an ML model of a learned potential predicts that amorphous S50Y43Sc7 oxynitride with 23% N has a density of 4.20 g/cm³.